These calculated values have been blurred a little, so none is exact.

Here the segregation energy (from the interior of Al0.25Ga0.75N) for Cl as an interstitial at the interface of Al0.25Ga0.75N on GaN(0001) (2.85×10¹⁴ per cm²) (remark: a nearly equal site gives another shift) is given by approximate HSE06 hybrid DFT as about -0.13 eV.
The approximate r2SCAN meta-GGA functional places the solute-vacancy binding energy (positive if they attract) for Co migration by the vacancy mechanism in Nb (Im-3m, bcc, on Nb's site, paired with a vacancy of Nb) at about 0.29 eV.
In this work, the transition level below conduction band (+1/0) for an Al_Ti-Ga_Ti pair in rutile TiO2 (remark: sensitive to the host's soft mode; the host may rearrange around Al_Ti–Ga_Ti(+1)) at the approximate HSE06 hybrid DFT level is 3.4 eV.
Checked the approximate r2SCAN meta-GGA segregation energy (from the interior of Al0.25Ga0.75As) for Te_As at the Al0.25Ga0.75As/GaAs(001) interface (at a coverage of 0.78 × 10¹⁴ atoms cm⁻²) and got about -0.06 eV.
The short answer is that the approximate HSE06 hybrid DFT binding energy (positive if they attract) (As_B(+1) + v_B(-2) → As_B–v_B(-1)) for As on B's site next to a vacancy of B in cubic BAs (F-43m) is 2.71 eV.
With the approximate HSE06 with spin–orbit coupling functional, the electron barrier from the first layer into the second for the CdTe0.0625Se0.9375/Hg0.3125Zn0.6875Se0.1875Te0.8125 heterojunction on a (001) GaSb substrate works out to 0.5 eV.
If you need the binding energy (positive if they attract) (Ag_Zn(-1) + Li_Zn(-1) → Ag_Zn–Li_Zn(-2)) for Ag on Zn's site next to Li on Zn's site in wurtzite ZnO (P63mc) (remark: Li_Zn probably holds its hole too weakly here), approximate r2SCAN meta-GGA gives -0.7 eV.
If you need the segregation energy at the deepest site for Al in Rh at 500 K, approximate r2SCAN meta-GGA gives -0.2 eV.
The table lists the approximate r2SCAN+rVV10 with HSE06 band edges electron barrier from the lower sheet into the upper for an In2Se3-tet/TeO2 heterobilayer as about -0.8 eV.
This section concerns a TaN (10-11) (P-62m) contact on KO (111) (remark: this method failed a lab check: a barrier's change between two metals on one substrate), whose electron barrier in approximate r2SCAN+rVV10 with HSE06 band edges is about 2.76 eV.
The entry for Si solute in Ru at 400 K records the approximate r2SCAN meta-GGA free energy of segregation to grain boundaries as about -0.60 eV.
Our approximate HSE06 hybrid DFT estimate of the migration barrier (along [0 0 1]) for N migration by the vacancy mechanism in SiO2 (P3221, α-quartz, on O's site, paired with a vacancy of O, charge -1) (remark: At the highest saddle the closed shell isn't the lowest electronic state) is about 5.32 eV.
The approximate r2SCAN meta-GGA data give the migration barrier (in all three dimensions) for migration of the silicon interstitial in bixbyite In2O3 (No. 206, q=+4) as 2.6 eV.
The approximate HSE06 with spin–orbit coupling data give the shift of the electron barrier for the antimony impurity in a cavity of the amorphous Ti0.50(Si,Ge)0.50 overlayer at its contact with the Si0.5Ge0.5 substrate (site 1, neighbouring 1 Ti, 4 Ge and 5 Si, sample 14) as 0.48 eV.
In the case of migration of the titanium interstitial in ordered ferroelectric Hf0.5Zr0.5O2 (No. 7, q=+4) (remark: The lowest form's or the saddle's largest moves, in the smaller cell and then in HSE06, add up to over 0.8 Å, so HSE06's value is less sure), the upper bound on the migration barrier (within the (0 1 0) plane) from approximate r2SCAN meta-GGA is about 3.5 eV.
Based on approximate HSE06 with spin–orbit coupling, the hole barrier from the first layer into the second for the Ga0.3125In0.6875P/In0.0625Al0.9375As0.875Sb0.125 heterojunction on a (001) GaAs0.8125P0.1875 substrate is estimated at about -0.1 eV.
